At the ML-r2SCAN+rVV10 level, amorphous Ta22.5Hf7.1O70.4 (remark: a learned potential made the glass) shows a ΔEf of -3.18 eV atom⁻¹.

At the ML-r²SCAN level, amorphous Fe36B39Co11Ni14 (remark: a learned potential made the glass) shows a ΔEf of -0.06 eV atom⁻¹.

According to ML-r2SCAN+rVV10, amorphous Si60Se40 (remark: a learned potential made the glass) has a ΔEf of -0.14 eV atom⁻¹.

According to ML-r2SCAN+rVV10, amorphous Al14.6Si10.9B7.7P3.3O63.5 (remark: a learned potential made the glass) has a ΔEf of -2.90 eV atom⁻¹.